Estimates, from a fitted model

# ML-estimated elastic constant C12 [GPa]; ML-estimated volume modulus [GPa]; ML-estimated melting point [K]; ML-estimated tensile modulus [GPa]
VS12: 7.1, 12, 474, 17.7
Na18ZnSn6Se22: 16.4, 23, 961, 26.0
In4Pt9Li3Eu2Ba6: 46.3, 65, 1293, 68
Cr2Eu3Cl12: 16.8, 29, 905, 34.7
Er0.9Yb0.1: 27.1, 38, 1497, 54
CrCs3I6: 7.3, 11, 787, 13.4
PtTa: 123, 260, 2592, 321
CeTa22Nb2: 140, 180, 2704, 160